Output of a DFT surrogate for known or invented materials (not simulated directly).

[ML-r2SCAN+rVV10 shifted to the HSE06 gap] monoclinic C2H10Cl2N4OS2 (#13): α_dir(589 nm) = 0.0 per μm